Task: estimate the ML-r2SCAN meta-GGA result for monoclinic Ti5VC3 (C2/m).
Answer: minimum plasma frequency 2.79 eV

Task: estimate the ML-r2SCAN meta-GGA result for Ac3Sc7In3Ag6Mo6 (P-1).
Answer: minimum plasma frequency 1.57 eV

Task: estimate the ML-r2SCAN meta-GGA result for monoclinic Y3Sc3Co4Ni4Pt4 (C2/m).
Answer: minimum plasma frequency 2.20 eV

Q: What does ML-r2SCAN meta-GGA give for monoclinic Ag3(O2)B2 (C2/m)?
A: The minimum plasma frequency is 1.23 eV.

Q: What does ML-r2SCAN meta-GGA give for trigonal LaIn2B2 (P-3m1)?
A: The minimum plasma frequency is 2.99 eV.

Task: estimate the ML-r2SCAN meta-GGA result for monoclinic Rh4IrCo3 (C2/m).
Answer: minimum plasma frequency 4.30 eV

Q: What does ML-r2SCAN meta-GGA give for tetragonal Ni2AuZn9 (P4/mmm)?
A: The minimum plasma frequency is 7.15 eV.

Q: What does ML-r2SCAN meta-GGA give for orthorhombic LaAl2AgPd2 (Cmme)?
A: The minimum plasma frequency is 3.85 eV.

Q: What does ML-r2SCAN meta-GGA give for BaZr12MnAsN16 (Cmmm)?
A: The minimum plasma frequency is 0.88 eV.

Task: estimate the ML-r2SCAN meta-GGA result for tetragonal MnNi2InN (P4/mmm).
Answer: minimum plasma frequency 2.81 eV

Q: What does ML-r2SCAN meta-GGA give for monoclinic Y2Zr2CoAu2C (P21/m)?
A: The minimum plasma frequency is 1.72 eV.

Q: What does ML-r2SCAN meta-GGA give for trigonal Ca2Ta9SiGe2C5 (P-3m1)?
A: The minimum plasma frequency is 1.73 eV.

Q: What does ML-r2SCAN meta-GGA give for tetragonal Pd4Pt3Mn (I4/mmm)?
A: The minimum plasma frequency is 4.11 eV.

Task: estimate the ML-r2SCAN meta-GGA result for tetragonal Ir2CuAuN (P4/mmm).
Answer: minimum plasma frequency 3.70 eV

Task: estimate the ML-r2SCAN meta-GGA result for orthorhombic La3PdSb3 (Imm2).
Answer: minimum plasma frequency 0.82 eV

Task: estimate the ML-r2SCAN meta-GGA result for MgIn2Ga (Cmcm).
Answer: minimum plasma frequency 6.50 eV